Estimates, from a fitted model

Columns: ML-estimated volume per atom [Å³]; ML-estimated formation enthalpy [eV per atom]
V₂U₅Cs₆O₂₃: 18.98, -3.0
CaSeThH₄N: 14.06, -1.1
Np₂F₃: 16.52, -3.2
U₂N₂O: 14.38, -2.3
UH₅C₇Br₂O₂: 14.37, -0.48
PuAu2: 20.8, -0.69
Pd₂Ag₂Th: 18.90, -0.50
ThSe₃O₈: 14.84, -1.7